Surrogate-model predictions

Formula & Functional & Remark & Result \\
\hline
orthorhombic Fe$_3$Al$_2$Si$_4$ (021)/orthorhombic V$_6$Si$_5$ (110) & surrogate r²SCAN+rVV10 & - & work of separation (WoS) 3.56 J/m^2 \\
VN (001) with a Nb (110) overlayer & surrogate r²SCAN+rVV10 & this method has passed no lab check, and failed one on pairs that react & interfacial cleavage energy 2.97 J/m^2 \\
cubic Na$_2$Se (110)/hexagonal CdS (11-20) & surrogate r²SCAN+rVV10 & - & work of separation (WoS) 0.45 J/m^2 \\
baddeleyite-type ZrO$_2$ (−111) with a Cd (0001) overlayer & surrogate r²SCAN+rVV10 & this method failed a lab check: a work of adhesion's change between two substrates & interfacial cleavage energy 0.55 J/m^2 \\
TiAl-terminated Ti$_3$AlN (111) with an Os (0001) overlayer & surrogate r²SCAN+rVV10 & this method has passed no lab check, and failed one on pairs that react & interfacial cleavage energy 5.76 J/m^2 \\
tetragonal MoSi$_2$ (110)/monoclinic Cu$_2$SiSe$_3$ (010) & surrogate r²SCAN+rVV10 & this method failed a lab check: work of separation & work of separation (WoS) 1.48 J/m^2 \\
tetragonal ZrAl$_3$ (001)/tetragonal Ti$_2$N (111) & surrogate r²SCAN+rVV10 & - & work of separation (WoS) 3.59 J/m^2 \\
R-3m Ba3Nb2O8(0001) on Pnma LaInO3(110) & surrogate r²SCAN+rVV10 & - & work of separation (WoS) 1.26 J/m^2 \\
cubic Nb$_3$Sn (100)/monoclinic NdSe$_2$ (100) & surrogate r²SCAN+rVV10 & this method failed a lab check: work of separation & work of separation (WoS) 1.92 J/m^2 \\
Ibam Ti6Ge5(010) on I4/mcm Ir3Si(001) & surrogate r²SCAN+rVV10 & - & work of separation (WoS) 4.67 J/m^2 \\
fcc Cu (100)/orthorhombic Zr$_3$AlN (001) & surrogate r²SCAN+rVV10 & - & work of separation (WoS) 3.25 J/m^2 \\
bcc Li (111)/hexagonal Hf$_3$Al$_3$C$_5$ (0001) & surrogate r²SCAN+rVV10 & - & work of separation (WoS) 1.68 J/m^2 \\